* amorphous Sb27As26Se47: ML-r2SCAN+rVV10 (remark: a learned potential made the glass) formation energy -0.1 eV/atom
* CaAc2B2PtO9 in C2/m: ML-r2SCAN meta-GGA hole mass 3.1 m_e
* KF(100) (Fm-3m) on Co2FeAl(100) (Fm-3m): ML-r2SCAN+rVV10 (remark: this method failed a lab check) work of separation 0.7 J/m²
* K2Fe2O(BiO3)2 in P321: ML-r2SCAN+U formation energy -1.6 eV per atom
* MnPd10 in C2/m, neutral Mn vacancy, Mn-rich: ML-r2SCAN meta-GGA formation energy 2.8 eV
* Sr2B2O5(001) (P21/c) deposited on K2PtCl4(111) (P4/mmm): ML-r2SCAN+rVV10 with HSE06 band edges valence offset (film less substrate) -0.2 eV
* Ru2Sb3As in Pm: ML-r2SCAN meta-GGA bulk modulus 130 GPa
* tristrontium tungstate in P21/c, neutral point defect V_{Sr}, Sr-rich: ML-r2SCAN meta-GGA formation energy 8.6 eV